Surrogate-model predictions for materials that may not exist (not simulated directly)

LaGeSe$_{4}$(101) surface (P2$_{1}$/m) by an ML model of the study of adsorption in HSE06 (starting from r2SCAN's structures) → adsorption energy of HCOO by HSE06 -0.91 eV